## Sc₁₅C₃Se₁₀N₂ in C2/m, paired C-on-Sc and Sc-on-C antisites, charge: 0
ML-DFT (r2SCAN) results
formation energy of a close antisite pair: 8.88 eV

## Hg0.3125Zn0.375Cd0.3125Se/AlAs0.4375P0.5625 on In0.5Al0.5As(001)
ML-HSE06+SOC results
remark: this method failed a lab check
band offset CBM(AlAs₀.₄₃₇₅P₀.₅₆₂₅) − CBM(Hg₀.₃₁₂₅Zn₀.₃₇₅Cd₀.₃₁₂₅Se): 0.71 eV

## amorphous Si62Cu25Na13 oxide
ML-r2SCAN+rVV10 results
remark: a learned potential made the glass
energy of formation: -2.60 eV per atom

## Os3Hf on amorphous HfO2
ML-DFT (r2SCAN) results
remark: a learned potential made the glass; this method failed a lab check
effective metal work function: 3.99 eV